Y4MgMn3O12 [Fmm2, no. 42], manganese–magnesium anti-site defect pair, charge: 0 / ML-r2SCAN+U / site-exchange energy for two neighboring atoms 0.40 eV
Ga2Ge6Te2O19 [P63/m], O vacancy / ML-HSE (remark: further charges may be stable) / transition level ε(0/+1) measured from the VBM 2.03 eV
RaSrMg2F8 [I-4] / ML-r²SCAN (remark: without LO-TO splitting) / top zone-centre optical mode 527 cm^-1
Fe(110)–Ti-terminated Ti5Si3(10−11) (Mn5Si3 structure) interface / ML-r2SCAN+rVV10 (remark: this method failed a lab check) / interfacial work of separation 3.89 J/m²
BiSbS3 [Pnma, no. 62], neutral Bi vacancy defect, Bi-rich / ML-r2SCAN+rVV10 / formation enthalpy 2.99 eV
In0.5625Al0.4375As/ZnSe on GaAs(001) / ML-HSE06 + SOC (remark: this method failed a lab check) / barrier height for electrons going from In0.5625Al0.4375As to ZnSe 0.07 eV
Ba2MgBi2 [Cmc21, no. 36], vanadium substitutional on Mg / ML-HSE (remark: further charges may be stable) / transition level ε(-1/0) measured from the VBM 0.94 eV
Ba2SnOF6 [Cc, no. 9], Ba vacancy defect / ML-DD-RSH-CAM (remark: further charges may be stable) / transition level ε(0/+1) measured from the VBM 2.79 eV